Neural-network predictions for known or invented materials (not first-principles results).

[ML-r2SCAN+rVV10 with HSE06 band edges] CuZn(110)/calcite-type MgCO3(10−14) interface: φBn = 2.9 eV
[ML-r²SCAN] amorphous SiO2/HfO2 with an oxide layer of 75% Ca and 25% Lu (remark: a learned potential made the glass; this method failed a lab check; the HfO2 is largely crystalline): change in threshold voltage = -0.74 V
[ML-r²SCAN] Ni2Rh3O8(100) slab [#12]: E_surf = 0.8 J m⁻²
[ML-r²SCAN] GdNiSb [#216]: average electron effective mass = 0.6 m₀
[ML-r²SCAN] CuTe5Se4 [#87]: formation energy from the elements = 0.1 eV atom⁻¹
[ML-r2SCAN+rVV10 with HSE06 band edges] SiC2N4(100) [Pn-3m]/OsAs2(001) [Pnnm] interface, coincidence cell 2: Ev(SiC2N4) - Ev(OsAs2) = -1.7 eV
[ML-r2SCAN+rVV10 with HSE06 band edges] Fm-3m Mg2Si(111) on Fm-3m Xe(111): Ev(Mg2Si) - Ev(Xe) = 5.1 eV
[ML-HSE] PtCu2Au [Pmmm]: estimated electronic band gap = 0.0 eV
[ML-r2SCAN+rVV10 with HSE06 band edges] Cd(0001)/scheelite-type HfGeO4(001) interface: φBn = 1.3 eV
[ML-r²SCAN] amorphous Si–Ta–Ti–O–N (17.3 at.% Si, 9.2 at.% Ta, 7.5 at.% Ti, 53.5 at.% O and 12.6 at.% N) (remark: a learned potential made the glass): estimated band gap including tail states = 2.4 eV
[ML-r²SCAN] CaRh2Ga9 [#191]: formation energy from the elements = -0.4 eV atom⁻¹
[ML-r2SCAN+rVV10] Cs6Sc15TaTe20(0001) slab [#166]: WF = 1.8 eV
[ML-r²SCAN] Sc5In7 [#12]: modulus of elasticity in shear = 36 GPa
[an ML model of a learned potential] amorphous Ga–La–O (34 at.% Ga, 6 at.% La and 60 at.% O): mass per unit volume = 4.6 g cm⁻³
[ML-r²SCAN] Y2Ni2Pb [#65]: plasma energy ħω_p = 4.6 eV
[ML-r2SCAN+D3] amorphous GeSiAsTe (atomic ratio Ge:Si:As:Te = 29:9:28:34) (remark: a learned potential made the glass): energy of formation per atom = 0.1 eV atom⁻¹